# Estimates from a network trained on simulations for materials that may not exist (not calculations)

With ML-r2SCAN, we obtain for CoSi5Ga3GeAs2 [Pmn21] a bulk modulus B0 of 93 GPa.
Calculations on CuPd(110) on InTaO4(−111) (wolframite structure) with ML-r²SCAN+rVV10 with HSE06 band edges yield a barrier height ΦBn of 2.33 eV.
With ML-r2SCAN, we obtain for rhombohedral Cu1 Er1 O1 S1(101̄4) [R3̄m] a surface energy σ of 0.72 J m-2.
With ML-r2SCAN, we obtain for trigonal Ga2 La2 O7 Rb2 [P3̄m1] a hole effective mass of 5.1 m_e.
With ML-r²SCAN+rVV10, we obtain for RbLiGa2Cl8 [P21/c] an effective mass of electrons of 0.61 m_e.
Calculations on In0.625Al0.375As/CdS0.625Te0.375 on InP(001) with ML-HSE06 with spin–orbit coupling (remark: this method failed a lab check) yield a VBO (In₀.₆₂₅Al₀.₃₇₅As relative to CdS₀.₆₂₅Te₀.₃₇₅) of 0.22 eV.
With ML-r2SCAN, we obtain for orthorhombic Au2 Cu2 Se4 Si1(011) [I222] a surface energy σ of 0.25 J m-2.
With ML-HSE06, we obtain for monoclinic Cr3 O16 Ti2 W1 [P2₁/m] a predicted Eg of 2.94 eV.